Predictions of a model fitted to DFT for real and hypothetical materials.

When Ga2AsPO6 in P-1 is calculated with ML-DFT-HSE06, the electronic contribution to the dielectric constant is 3.08. When Mg2Be8C5 in I4/mmm is calculated with ML-DFT-r2SCAN, the optical dielectric constant calculated with r2SCAN is 6.77. We ran ML-DFT-HSE06 on BaVTeO6 in P-31c and found that its electronic contribution to the dielectric constant is 3.60. When KCaBr3Cl2 in Ima2 is calculated with ML-HSEsol, the electronic contribution to the dielectric constant is 3.22.